{"compound": "OsSi4As4", "space_group": "P1, triclinic", "method": "ML-r2SCAN meta-GGA", "formation energy [eV/atom]": -0.21}
{"compound": "Pt3U", "space_group": "P63/mmc, hexagonal", "system": "(0001) face", "method": "ML-r2SCAN meta-GGA", "work function [eV]": 4.34}
{"compound": "ZnMgAsF", "space_group": "P4/nmm, tetragonal", "system": "point defect F_As, in the growth environment that most promotes this defect", "method": "ML-r2SCAN with HSE06 band edges", "remark": "further charges may be stable", "formation energy with Fermi level in mid gap [eV]": 1.87}
{"compound": "CoMnYSi2", "space_group": "I-4m2, tetragonal", "system": "(114) face", "method": "ML-r2SCAN meta-GGA", "work function [eV]": 3.86}
{"compound": "C14H14BrNO2", "space_group": "Cc, monoclinic", "method": "ML-r2SCAN+rVV10", "mean electron effective mass [m_e]": 7.0}
{"compound": "CoCuO3", "space_group": "C2/m, monoclinic", "system": "point defect Cu_i, in the growth environment that most promotes this defect", "method": "ML-r2SCAN with HSE06 band edges", "remark": "further charges may be stable", "formation energy with Fermi level in mid gap [eV]": 1.79}
{"compound": "CrLiGe2O6", "space_group": "R-3, rhombohedral", "method": "ML-r2SCAN+U+rVV10", "hole mass [m_e]": 6.3}
{"compound": "Be3Ga/amorphous SiO2", "method": "ML-r2SCAN meta-GGA", "remark": "a learned potential made the glass; this method failed a lab check", "effective work function [eV]": 3.96}